Compound & Space group & Functional & Work function φ [eV] \\
\hline
MgW$_2$Ta(110) surface & Fm-3m & ML-DFT (r2SCAN) & 4.47 \\
CuBi$_2$O$_6$(010) surface & P2$_1$/c & ML-DFT (r2SCAN) & 6.68 \\